Estimated by a model fitted to DFT

{"formula": "TiSi₂(010) [Cmcm] on PdCoO₂(0001)", "xc": "estimated r2SCAN+rVV10", "W_sep [J/m^2]": 5.25}
{"formula": "Ru₂B₃(10-12) on Be(0001)", "xc": "estimated r2SCAN+rVV10", "W_sep [J/m^2]": 3.75}
{"formula": "NbC(100) on CuSe₂(010)", "xc": "estimated r2SCAN+rVV10", "W_sep [J/m^2]": 0.94}
{"formula": "BaTe(100) on hexagonal GaN(10-10)", "xc": "estimated r2SCAN+rVV10", "W_sep [J/m^2]": 1.39}
{"formula": "Co₂MnGe(110) on Ti(10-10)", "xc": "estimated r2SCAN+rVV10", "W_sep [J/m^2]": 4.6}
{"formula": "YPt₂(110) on Hf₅Si₃(10-10)", "xc": "estimated r2SCAN+rVV10", "W_sep [J/m^2]": 4.77}
{"formula": "BaZrO₃(110) on tetragonal PbTiO₃(210)", "xc": "estimated r2SCAN+rVV10", "W_sep [J/m^2]": 2.03}
{"formula": "TaSe₃(10-2) on CaO(100)", "xc": "estimated r2SCAN+rVV10", "remark": "this method failed a lab check: work of separation", "W_sep [J/m^2]": 0.4}
{"formula": "P21212 Pd7Se4(100) on Pnma Ni3B(001)", "xc": "estimated r2SCAN+rVV10", "W_sep [J/m^2]": 3.49}
{"formula": "VIr₃(100) on ZnO(11-20)", "xc": "estimated r2SCAN+rVV10", "remark": "this method failed a lab check: work of separation", "W_sep [J/m^2]": 3.21}
{"formula": "I4/mmm NbGa3(101) on Fm-3m Ag(111)", "xc": "estimated r2SCAN+rVV10", "W_sep [J/m^2]": 2.35}
{"formula": "TaN(10-11) [P-6m2] on Ni₃N(0001)", "xc": "estimated r2SCAN+rVV10", "W_sep [J/m^2]": 5.15}
{"formula": "TiIr₃(100) on BaTe(100)", "xc": "estimated r2SCAN+rVV10", "remark": "this method failed a lab check: work of separation", "W_sep [J/m^2]": 1.74}
{"formula": "TbHg(110) on NiF₂(110)", "xc": "estimated r2SCAN+rVV10", "remark": "this method failed a lab check: work of separation", "W_sep [J/m^2]": 1.5}
{"formula": "B(01-12) on BeSe(110)", "xc": "estimated r2SCAN+rVV10", "W_sep [J/m^2]": 1.53}
{"formula": "Fm-3m NaBr(100) on P42/nmc ZrO2(001)", "xc": "estimated r2SCAN+rVV10", "W_sep [J/m^2]": 0.27}